{"compound": "Au1 Ga1 Ni1 Rh4 Si1", "space_group": "Pmm2", "method": "ML-r²SCAN", "spin polarisation of the current [%]": 41}
{"compound": "Ga2 Hg1 La14 Ni8 Sr2", "space_group": "R3m", "method": "ML-r²SCAN+rVV10", "spin polarisation of the current [%]": -1}